Approximate values from a learned model for materials that may not exist.

ML-r²SCAN+rVV10 gives glassy Hf-La-O (cation ratio Hf:La = 96:4) (remark: a learned potential made the glass) a formation energy of -3.74 eV/atom.